Estimated by a model fitted to DFT

When a nearest-neighbor Vac(Hf)–O(i) pair in HZO (Pc) (ordered alloy structure) is calculated with ML-estimated HSE06, the pair binding energy (neutral pair from neutral constituents, positive means attraction) is 2.2 eV.

We ran estimated HSE06 on a lanthanum dopant on an aluminum site complexed with a vanadium interstitial in wurtzite aluminum nitride (P63mc) and found that its pair binding energy (La(Al)⁰ + vanadium(i)⁺¹ ⇌ (La(Al)–vanadium(i))⁺¹, positive means attraction) is 0.47 eV.

We ran ML-predicted HSE06 on a nearest-neighbor Al(i)–F(i) pair in α-alumina (remark: shallow levels aren't counted) and found that its (-2/0) charge transition level below the CBM is 0.06 eV.

We ran surrogate HSE06 on a nearest-neighbor Al(Hf)–O(i) pair in monoclinic hafnium oxide and found that its pair binding energy (Al(Hf)⁻¹ + O(i)⁰ ⇌ (Al(Hf)–O(i))⁻¹, positive means attraction) is 0.63 eV.

When a vacancy of O next to interstitial Ni in hexagonal La2O3 (P-3m1) is calculated with ML-HSE06 (remark: shallow levels aren't counted), the (+3/+4) charge transition level above the VBM is 1.91 eV.

We ran ML-predicted HSE06 on a nearest-neighbor Al(Si)–Nb(Si) pair in quartz (silica) (P3221) (remark: shallow levels aren't counted) and found that its (-1/0) charge transition level above the VBM is 5.65 eV.

We ran ML-estimated r²SCAN on diffusion of the Li(Ga)-Vac(Ga) complex in gallium arsenide (F-43m) (zinc-blende, q = -5) and found that its migration barrier is 1.82 eV.

When a nearest-neighbor Be(Ti)–Mg(Ti) pair in anatase titanium dioxide is calculated with surrogate HSE06 (remark: shallow levels aren't counted), the (-4/-2) charge transition level above the VBM is 1.63 eV.

We ran ML-HSE06 on a nearest-neighbor Re(Ga)–Y(Ga) pair in β-gallium oxide (C2/m) and found that its pair binding energy (Fermi level at the host's own trapped hole's level, positive means attraction) is -0.79 eV.

When a nearest-neighbor Cl(S)–Li(Mo) pair in 2H-molybdenum disulfide is calculated with ML-estimated HSE06 (remark: shallow levels aren't counted), the (-1/0) charge transition level above the VBM is 0.33 eV.

We ran ML-predicted HSE06 on a nearest-neighbor O(N)–Sr(Si) pair in beta-silicon nitride (P63/m) and found that its pair binding energy (O(N)⁺¹ + Sr(Si)⁺¹ ⇌ (O(N)–Sr(Si))⁺², positive means attraction) is 1.19 eV.

We ran ML-predicted HSE06 on a nearest-neighbor Ge(Si)–Pt(Si) pair in silicon-I and found that its pair binding energy (Ge(Si)⁰ + Pt(Si)⁺¹ ⇌ (Ge(Si)–Pt(Si))⁺¹, positive means attraction) is 0.06 eV.